Surrogate-model predictions for known or invented materials (not first-principles results).

Task: estimate the ML-r2SCAN+rVV10 result for NiGa$_2$Te$_4$ (P1, No. 1).
Answer: estimated VBM–CBM gap 0.18 eV